Properties predicted by machine learning.

| Formula | Symmetry | System | Functional | Remark | Result |
|---|---|---|---|---|---|
| Al0.375Ga0.625As0.25Sb0.75–In0.5Al0.5As0.5Sb0.5 heterointerface on a (001) GaSb substrate | - | - | ML-HSE06 + spin-orbit coupling | this method failed a lab check | valence band offset ΔEv (positive if lower in the second layer) 0.28 eV |
| tetragonal AgZn2GaS4 | #121 | point defect Si(Ga) | ML-r2SCAN with HSE06 band edges | further charges may be stable | (1+/0) CTL above the VBM 2.65 eV |
| BaIr2Zn | R-3m | - | ML-r²SCAN | - | plasma frequency 3.36 eV |
| monoclinic RuNb2Bi4 | #12 | (010) slab | ML-r²SCAN | - | E_surf 0.67 J m-2 |